Machine-learning estimates for possibly hypothetical materials:

## MoGa5Au4 (space group Fd-3m, #227)
ML-DFT-r2SCAN results
enthalpy of formation: -0.1 eV/atom

## Li2GeO3 (space group Cmc21, #36), indium incorporated on the germanium sublattice (In_Ge), under the most favorable growth conditions for the defect
ML-r²SCAN with HSE06 band edges results
remark: further charges may be stable
formation energy ΔEf with the Fermi level at the center of the bandgap: 1.8 eV

## Be2Fe on 3C-SiC(001)
ML-r²SCAN with HSE06 band edges results
remark: this method failed a lab check
n-type barrier height: 0.3 eV

## Mg12Ga8Ni5Pd15 (space group P21, #4)
ML-DFT-r2SCAN results
enthalpy of formation: -0.6 eV/atom